Surrogate-model predictions

When orthorhombic Pd₃S(001) deposited on 1T-PtTe₂(0001) is calculated with surrogate r2SCAN+rVV10, the interface separation energy is 1.67 J/m².
We ran surrogate r2SCAN+rVV10 on Fm-3m HfN(100) on F-43m BeS(110) (remark: this method failed a lab check: work of separation) and found that its interface separation energy is 0.86 J/m².
We ran surrogate r2SCAN+rVV10 on P6/mmm SrPd5(10-10) on F-43m ZnS(110) (remark: this method failed a lab check: work of separation) and found that its interface separation energy is 1.67 J/m².
We ran surrogate r2SCAN+rVV10 on orthorhombic PdSi(101) deposited on cubic ZnSe(111)A (remark: this method failed a lab check: work of separation) and found that its interface separation energy is 0.85 J/m².
When tetragonal Sr₂TiO₄(110) deposited on anti-bixbyite Mg₃P₂(110) is calculated with surrogate r2SCAN+rVV10, the interface separation energy is 1.27 J/m².
When I41/amd WB(001) on R-3m KNdS2(10-11) is calculated with surrogate r2SCAN+rVV10 (remark: this method failed a lab check: work of separation), the interface separation energy is 0.56 J/m².
When C2/m Ni3Sn4(100) on P-43m Cu3TaSe4(100) is calculated with surrogate r2SCAN+rVV10 (remark: this method failed a lab check: work of separation), the interface separation energy is 1.5 J/m².
When tetragonal Zr₃Si(100) deposited on rhombohedral LaAlO₃(01-12) is calculated with surrogate r2SCAN+rVV10 (remark: this method failed a lab check: work of separation), the interface separation energy is 1.98 J/m².
When the W₅Si₃(101) (W5Si3 structure)–Ga(010) interface is calculated with surrogate r2SCAN+rVV10 (remark: this method has passed no lab check, and failed one on pairs that react), the work of interfacial separation per unit area is 2.97 J/m².
When cubic ZnAl₂O₄(100) deposited on cubic RbMnF₃(100) is calculated with surrogate r2SCAN+rVV10, the interface separation energy is 1.89 J/m².
We ran surrogate r2SCAN+rVV10 on Im-3m Li(110) on P212121 KAs(001) (remark: this method failed a lab check: work of separation) and found that its interface separation energy is 0.41 J/m².
We ran surrogate r2SCAN+rVV10 on cubic Mo₃Ga(111) deposited on SiO₂(110) [I-42d] (remark: this method failed a lab check: work of separation) and found that its interface separation energy is 2.43 J/m².
We ran surrogate r2SCAN+rVV10 on hexagonal AuSn(0001) deposited on rock-salt HgPo(100) and found that its interface separation energy is 1.45 J/m².
When Fm-3m Pt(111) on Pm-3m CsCl(100) is calculated with surrogate r2SCAN+rVV10 (remark: this method failed a lab check: work of separation), the interface separation energy is 0.69 J/m².
When the Zr-terminated SrZrO₃(101) (orthorhombic perovskite structure)–Ba(110) interface is calculated with surrogate r2SCAN+rVV10 (remark: this method failed a lab check: a work of adhesion's change between two substrates), the work of interfacial separation per unit area is 1.3 J/m².
When cubic Yb(111) deposited on cubic SrTe(100) is calculated with surrogate r2SCAN+rVV10 (remark: this method failed a lab check: work of separation), the interface separation energy is 0.65 J/m².